Surrogate-model predictions

{"compound": "CsCl-type HoHg(100) deposited on cubic YH2(111)", "method": "ML-r²SCAN+rVV10", "interfacial work of separation [J/m²]": 1.68}